Surrogate-model predictions

a Ti2O(01-11)/tetragonal BaTiO3(100) junction was studied in ML-estimated r2SCAN+rVV10 (remark: this method failed a lab check: work of separation), where its interface separation energy equals 2.8 J/m2. Im-3m V(110) on P63/mmc Nb2GaC(10-10) was studied in ML-estimated r2SCAN+rVV10, where its interface separation energy equals 3.3 J/m2. Within ML-estimated r2SCAN+rVV10, a NdPt2(100)/Au(111) junction is found to have an interface separation energy of 2.6 J/m2. a Ru(10-10)/monoclinic HfO2(11-1) junction was studied in ML-estimated r2SCAN+rVV10 (remark: this method failed a lab check: work of separation), where its interface separation energy equals 1.7 J/m2. a RbHoSe2(0001)/Rb2PbCl6(111) junction was studied in ML-estimated r2SCAN+rVV10, where its interface separation energy equals 0.5 J/m2. I4/mcm Zr2Si(101) on I41/a SrAu2O4(112) was studied in ML-estimated r2SCAN+rVV10 (remark: this method failed a lab check: work of separation), where its interface separation energy equals 5.7 J/m2. a TaSb2(001)/Pd2Ge(11-21) junction was studied in ML-estimated r2SCAN+rVV10, where its interface separation energy equals 2.7 J/m2. an IrO2(100)/CoGa(110) junction was studied in ML-estimated r2SCAN+rVV10, where its interface separation energy equals 2.7 J/m2.